Estimated by a model fitted to DFT

We ran ML-predicted r²SCAN+rVV10 on the Be(0001)/Zr-ended ZrB2(0001) interface (remark: this method has passed no lab check, and failed one on pairs that react) and found that its ideal work of separation is 3.9 J/m2.
We ran ML-predicted r²SCAN+rVV10 on Fd-3m ZnAl2O4(110) on I4mm BaSrTi2O6(100) [perovskite (110)] and found that its ideal work of separation is 2.8 J/m2.